Rough figures, taken from calculations and perturbed at random

{"compound": "wurtzite AlN", "system": "one B atom in place of a host Al atom next to the Li-on-Al substitution", "method": "approximate HSE06", "remark": "the host may rearrange around B_Al–Li_Al(+1)", "binding energy (positive if they attract) (B_Al(+1) + Li_Al(0) → B_Al–Li_Al(+1)) [eV]": 0.08}